- TaMg<sub>12</sub> [Im-3]: ML-r2SCAN root-mean-square Fermi velocity 4.9 ×10⁵ m/s
- GaSnCa2 [Pmc21]: ML-r2SCAN root-mean-square Fermi velocity 4.7 ×10⁵ m/s
- Ba2AlTi2O7 [I4/mmm]: ML-r²SCAN+U root-mean-square Fermi velocity 3.1 ×10⁵ m/s
- Hf<sub>10</sub>Zn<sub>3</sub>Bi<sub>3</sub> [P-62m]: ML-r2SCAN root-mean-square Fermi velocity 3.0 ×10⁵ m/s
- La<sub>2</sub>Ir<sub>3</sub>Al<sub>9</sub> [Cmcm]: ML-r2SCAN root-mean-square Fermi velocity 4.1 ×10⁵ m/s
- Ni<sub>6</sub>SnSi [P4/mmm]: ML-r2SCAN root-mean-square Fermi velocity 1.9 ×10⁵ m/s
- Fe<sub>2</sub>GaAl<sub>3</sub> [P-4m2]: ML-r2SCAN root-mean-square Fermi velocity 2.3 ×10⁵ m/s
- Hf4TiRh3 [Pmmm]: ML-r2SCAN root-mean-square Fermi velocity 3.8 ×10⁵ m/s
- Sr<sub>2</sub>Zn<sub>3</sub>Co<sub>4</sub>NiPd<sub>2</sub> [Cmcm]: ML-r2SCAN root-mean-square Fermi velocity 3.7 ×10⁵ m/s
- Y<sub>5</sub>Sc<sub>2</sub> [C2/c]: ML-r2SCAN root-mean-square Fermi velocity 2.2 ×10⁵ m/s
- YHf<sub>2</sub>CrCI<sub>3</sub> [Pm]: ML-r²SCAN+rVV10 root-mean-square Fermi velocity 2.5 ×10⁵ m/s
- Ti<sub>6</sub>ZrON [P4<sub>2</sub>nm]: ML-r2SCAN root-mean-square Fermi velocity 2.5 ×10⁵ m/s
- HfTiAl<sub>2</sub>Co<sub>2</sub>Pt<sub>3</sub> [P-4m2]: ML-r2SCAN root-mean-square Fermi velocity 3.5 ×10⁵ m/s
- W<sub>5</sub>GeB<sub>2</sub> [I4/mcm]: ML-r2SCAN root-mean-square Fermi velocity 5.2 ×10⁵ m/s
- Zn₂Pt₃Sm [P6/mmm]: ML-r2SCAN root-mean-square Fermi velocity 6.5 ×10⁵ m/s
- Ti<sub>2</sub>Ni<sub>9</sub>Sn [P4/mmm]: ML-r2SCAN root-mean-square Fermi velocity 3.2 ×10⁵ m/s